ML estimates for materials that may not exist:

[ML-r²SCAN with HSE06 band edges] TiSnO4 (space group Cm), calcium substitutional on tin (remark: further charges may be stable): transition level above valence band (+1/0) = 0.65 eV
[ML-DFT-HSE06] BaZn2(AsO4)2 (space group P21/c), Cr on Zn's site (remark: further charges may be stable): transition level above valence band (+1/0) = 3.43 eV
[ML-r²SCAN+rVV10 with HSE06 band edges] Mg6Sb2NP (space group P21/c), antimony on the nitrogen site (remark: further charges may be stable): transition level above valence band (+1/0) = 0.24 eV
[ML-DFT-HSE06] perovskite YScO3, chlorine substitutional on oxygen (remark: further charges may be stable): transition level above valence band (+1/0) = 5.59 eV
[ML-DFT-HSE06] Pa2N3F (space group C2/m), interstitial N (remark: further charges may be stable): transition level above valence band (+1/0) = 1.13 eV
[ML-DFT-HSE06] BiRuSe (space group P21/c), hydrogen in an interstitial position (remark: further charges may be stable): transition level above valence band (+1/0) = 0.92 eV
[ML-DFT-HSE06] Sr4BiPO (space group I4mm), fluorine substitutional on oxygen (remark: further charges may be stable): transition level above valence band (+1/0) = 1.62 eV
[ML-r²SCAN with HSE06 band edges] ZnHfO3 (space group P-31m), oxygen vacancy defect (remark: further charges may be stable): transition level above valence band (+1/0) = 3.31 eV
[ML-r²SCAN with HSE06 band edges] HfV2O7 (space group Pa-3), Nb on Hf's site (remark: further charges may be stable): transition level above valence band (+1/0) = 3.35 eV
[ML-r²SCAN+rVV10 with HSE06 band edges] Cu4ZrSe4 (space group P-43m), V on Cu's site (remark: further charges may be stable): transition level above valence band (+1/0) = 1.34 eV
[ML-r²SCAN+rVV10 with HSE06 band edges] FrSbH2Cl8 (space group P-1), hydrogen vacancy defect (remark: further charges may be stable): transition level above valence band (+1/0) = 1.72 eV
[ML-DFT-HSE06] AgAlS2 (space group I-42d), silicon substitutional on aluminum (remark: further charges may be stable): transition level above valence band (+1/0) = 2.90 eV
[ML-r²SCAN with HSE06 band edges] Sr2Sn (space group Pnma), antimony substitutional on tin (remark: further charges may be stable): transition level above valence band (+1/0) = 0.57 eV
[ML-DFT-HSE06] Ge (space group Fd-3m), Mn on Ge's site (remark: further charges may be stable): transition level above valence band (+1/0) = 0.01 eV
[ML-DFT-HSE06] MgGeN2 (space group I-42d), oxygen substitutional on nitrogen (remark: further charges may be stable): transition level above valence band (+1/0) = 3.31 eV
[ML-DD-RSH-CAM] C12H16N6O2 (space group C2/c), hydrogen on the nitrogen site (remark: further charges may be stable): transition level above valence band (+1/0) = 1.37 eV
[ML-r²SCAN with HSE06 band edges] α-CaSiN2, scandium substitutional on calcium (remark: further charges may be stable): transition level above valence band (+1/0) = 3.56 eV
[ML-DFT-HSE06] Au2O(SeO3)2 (space group Pba2), barium substitutional on gold (remark: further charges may be stable): transition level above valence band (+1/0) = 0.79 eV
[ML-r²SCAN with HSE06 band edges] BaO (space group P63/mmc), bromine substitutional on oxygen (remark: further charges may be stable): transition level above valence band (+1/0) = 3.79 eV
[ML-DD-RSH-CAM] Rb4ThMo4O16 (space group C2/c), holmium substitutional on thorium (remark: further charges may be stable; 4f levels left out): transition level above valence band (+1/0) = 2.29 eV
[ML-DFT-HSE06] Al2Cr3O12 (space group R-3), chromium vacancy defect (remark: further charges may be stable): transition level above valence band (+1/0) = 2.68 eV
[ML-DD-RSH-CAM] AgTaO3 (space group R-3c), W on Ta's site (remark: further charges may be stable): transition level above valence band (+1/0) = 3.17 eV
[ML-r²SCAN with HSE06 band edges] Ni2(BO3)F (space group Pnma), oxygen vacancy defect (remark: further charges may be stable): transition level above valence band (+1/0) = 2.31 eV
[ML-DFT-HSE06] Cu2AlScSe4 (space group I-4), magnesium substitutional on copper (remark: further charges may be stable): transition level above valence band (+1/0) = 2.13 eV